Properties predicted by machine learning for possibly hypothetical materials

At the ML-r2SCAN meta-GGA level, CuIrO3 in R3c, rhombohedral shows a mh (∥ ab) of 2.4 m₀.
According to ML-HSE06 hybrid DFT, MgLu10O16 in R3m has an αel of 42 Å³ per formula unit.
At the ML-r2SCAN meta-GGA level, Ba3Ni4In4 in I-43m, cubic shows an imaginary part of the interband dielectric function at 0.75 eV of 42.
At the ML-r2SCAN meta-GGA level, BaAg2Al2 in P4/nmm shows a Drude plasma energy (maximum over directions) of 4.8 eV.
According to ML-r2SCAN meta-GGA, V_{Co}^{0} in Fe2Co5Si in Pbam, orthorhombic (under cobalt-rich conditions) has a ΔM_tot of -1.5 μ_B.
According to ML-r²SCAN+rVV10, Sr2Cd4N3Cl3 in R-3m has a crystallographic density Dx of 5.3 g/cm³.
At the ML-r2SCAN meta-GGA level, BaSr6 in P-1, triclinic shows a volume-normalised absorption cross-section of a small spherical particle in water over 700–1350 nm of 7.6 μm²/μm³.
According to ML-r2SCAN meta-GGA, ScAs2 in P4/m, tetragonal has a density of states at the Fermi energy of 0.31 per eV per atom.
At the ML-r2SCAN meta-GGA level, AgNaIn2Sn2S8 in Imm2, orthorhombic shows a k²_max (thickness-shear mode) of 2 %.
At the ML-r²SCAN+rVV10 with HSE06 band edges level, a film of orthorhombic PtO2(010) on vacancy-ordered double perovskite Cs2ZrCl6(111) shows a CBO (PtO2 − Cs2ZrCl6) of -2.5 eV.
According to ML-r2SCAN meta-GGA, YHf2Rh3 in P4/mmm, tetragonal has a Drude plasma energy (maximum over directions) of 5.1 eV.
At the ML-r²SCAN+rVV10 level, Ag2GeSe2O in Cmc21, orthorhombic shows an elastic modulus (E) of 34 GPa.
At the ML-HSE06 + SOC level, the Ga0.9375Al0.0625P/GaSb heterojunction, pseudomorphic on GaSb(110) shows a predicted bandgap of Al0.0625Ga0.9375P of 0.29 eV.
At the ML-r²SCAN+rVV10 level, amorphous Si92Ta8 oxynitride with 5% N (remark: a learned potential made the glass) shows an average coordination number of the cations of 4.1.
At the ML-r2SCAN meta-GGA level, CsAsO2 in R-3c, rhombohedral (calculated at 300 K) shows a 100 × τ_4ph⁻¹/τ_total⁻¹ for heat-carrying modes of 23.
At the ML-r2SCAN meta-GGA level, CaSn(PO4)2 in Cm, monoclinic (calculated at 300 K) shows a median vg (heat carriers) of 3.1 km s⁻¹.